Surrogate-model predictions for real and hypothetical materials:

compound	space group	theory	interband imaginary permittivity ε″ at 0.5 eV
Sr2MgFeCu4Ge4	Pmm2	ML-r2SCAN	51